Rough figures, taken from calculations and perturbed at random.

If you need the E_bind (isolated defects minus complex) for Sr_Hf⁰ + Sr_Hf⁺¹ -> (Sr_Hf–Sr_Hf)⁺¹ for a defect pair of Sr at the Hf position and Sr at the Hf position in monoclinic HfO2 (P2_1/c, no. 14) (remark: the host may rearrange around Sr_Hf–Sr_Hf(+1); a lower state of Sr_Hf–Sr_Hf(+1) may be missing; the host may rearrange around Sr_Hf(+1); the host may rearrange around Sr_Hf(0)), approximate r2SCAN gives about 1.81 eV.
Modelling a defect pair of Mg at the Ga position and a missing Ga atom in GaAs (remark: Mg_Ga–v_Ga can rearrange into a lower defect; v_Ga can rearrange into a lower defect) with approximate HSE06, one finds that the E_bind (isolated defects minus complex) for Mg_Ga⁻¹ + v_Ga⁻² -> (Mg_Ga–v_Ga)⁻³ is -0.11 eV.
The E_bind (isolated defects minus complex) for E_F = E_v + E_g/2 for an oxygen–tin divacancy in α-SnO, according to approximate HSE06, is 0.96 eV.
The approximate HSE06 prediction for the E_bind (isolated defects minus complex) for n-type limit, E_F = E_c of Mg on Hf's site next to Y on Hf's site in HfO2 (Pca21) is -0.69 eV.
